README: all listed values are machine-learned estimates of what the stated method would give and should not be cited as calculations or measurements. Some random noise has been added.

In this work, the association energy (energy released on pairing, with all species neutral) for a single Ga atom replacing Si next to the Y_Si substitutional defect in silicon at the surrogate HSE06 level is 0.7 eV.
Here the neutral-state binding energy for a defect pair in SiGe with the Sc_i defect next to the Pd_Ge substitutional defect is given by surrogate HSE06 as 2.3 eV.
For reference, the surrogate HSE06 interstitial binding energy (relative to the existing neutral cluster and a distant neutral interstitial, positive if bound) for the vacancy-dopant cluster N2V in Si after capturing the Al_i defect is 3.9 eV.
For Au at a site normally held by Ge immediately neighbouring C substituting for Si in SiGe, ordered as zinc blende (the real alloy is random), we find the surrogate HSE06 pairing energy (isolated neutral defects minus neutral pair, positive if bound) to be -0.37 eV.
Method: surrogate HSE06; property: binding energy; structure: Ge with a single Al interstitial sitting right next to the Ti_i defect (remark: all defects neutral); value: 1.4 eV.
According to surrogate HSE06, the trapping energy (energy released when the neutral cluster binds one more neutral interstitial) for an extra Mn atom between lattice sites added to a dopant-vacancy complex of composition Te3V in silicon equals 0.8 eV.
The binding energy (neutral pair relative to its separate neutral parts, positive if bound) for a complex of an interstitial F atom and a substitutional Hf atom at nearest-neighbour separation in Si, according to surrogate HSE06, is about 1.2 eV.
We consider SiGe, ordered as zinc blende (the real alloy is random) containing a single P atom replacing Si and O on the Ge sublattice as nearest neighbours, for which the surrogate HSE06 defect-pair binding energy (all species neutral, positive for attraction) is 0.97 eV.
Note on the vacancy-dopant cluster B2V in Ge after capturing an interstitial Ru atom (remark: all defects neutral): interstitial trapping energy with surrogate HSE06 is about 4.6 eV.
This section concerns the Cl_i defect directly beside a single Ta interstitial in Si (Fd-3m), whose neutral complex binding energy in surrogate HSE06 is about 0.5 eV.
The surrogate HSE06 incremental interstitial binding energy for the complex formed when the Cr_i defect joins a cluster of four C substituted next to a vacancy in silicon (remark: all defects neutral) is about 2.0 eV.
The predicted pairwise binding energy for one Bi atom in place of a host Si atom and Se at a site normally held by Si side by side in SiGe, ordered as zinc blende (the real alloy is random) (remark: all defects neutral), using surrogate HSE06, is 0.3 eV.
